Approximate values from a learned model for possibly hypothetical materials.

We ran ML-r2SCAN+rVV10 on KTaGe2O8 (space group P2/c) and found that its E_coh per atom is 5.40 eV atom⁻¹.
We ran ML-r²SCAN on K3Co2Zr4F23 (space group C2/m) and found that its predicted direct band gap is 2.56 eV.